Estimated by a model fitted to DFT

ML-predicted r2SCAN+rVV10 run on film of zinc(0001) on calcium carbonate (10−14) (remark: this method failed a lab check: a work of adhesion's change between two substrates) finished: separation work = 0.41 J m-2
ML-predicted r2SCAN+rVV10 run on Au(111) on Al2SiO5(001) (andalusite structure) (remark: this method failed a lab check: a work of adhesion's change between two substrates) finished: separation work = 0.65 J m-2
ML-predicted r2SCAN+rVV10 run on Tl(0001) on Ta2O5(100) (B-type pentoxide structure) (remark: this method failed a lab check: a work of adhesion's change between two substrates) finished: separation work = 0.51 J m-2
ML-predicted r2SCAN+rVV10 run on P6_3mc molybdenum mononitride (11-20) on top of P6_3/mmc AuSn(0001) finished: ideal work of separation (W_sep) = 2.21 J m-2
ML-predicted r2SCAN+rVV10 run on Im-3m potassium(110) on top of Cmcm scandium digermanide (001) finished: ideal work of separation (W_sep) = 0.87 J m-2
ML-predicted r2SCAN+rVV10 run on Fm-3m diiridium phosphide (111) on top of Fm-3m silver(111) finished: ideal work of separation (W_sep) = 2.5 J m-2
ML-predicted r2SCAN+rVV10 run on P63/mmc Ti(0001) on Fm-3m Pd(111) finished: ideal work of separation (W_sep) = 5.72 J m-2
ML-predicted r2SCAN+rVV10 run on P2_1/m hafnium tritelluride (001) on top of P6_3/mmc cadmium(0001) finished: ideal work of separation (W_sep) = 0.63 J m-2
ML-predicted r2SCAN+rVV10 run on Pna2_1 beryllium silicon nitride (010) on top of Pnma magnesium orthosilicate (010) finished: ideal work of separation (W_sep) = 1.99 J m-2
ML-predicted r2SCAN+rVV10 run on Cmce LaOS(201) on top of Fm-3m calcium selenide (100) finished: ideal work of separation (W_sep) = 0.74 J m-2
ML-predicted r2SCAN+rVV10 run on P6_3/mmc SrIn2P2(0001) on top of P4_2/nmc zirconia(101) finished: ideal work of separation (W_sep) = 1.03 J m-2
ML-predicted r2SCAN+rVV10 run on P6_3/mmc cobalt(0001) on top of P-62m palladium silicide (0001) finished: ideal work of separation (W_sep) = 3.6 J m-2
ML-predicted r2SCAN+rVV10 run on Pm-3m CoGa(111) on top of C2/m Ni3Sn4(001) finished: ideal work of separation (W_sep) = 2.91 J m-2
ML-predicted r2SCAN+rVV10 run on Cmcm YGe(001) on top of P6/mmm yttrium disilicide (10-11) finished: ideal work of separation (W_sep) = 2.22 J m-2
ML-predicted r2SCAN+rVV10 run on P63/mmc NbSe2(0001) on P21/m MoTe2(001) finished: ideal work of separation (W_sep) = 0.33 J m-2
ML-predicted r2SCAN+rVV10 run on Sc(0001) on ZrC(001) (rock salt structure) (remark: this method has passed no lab check, and failed one on pairs that react) finished: separation work = 2.85 J m-2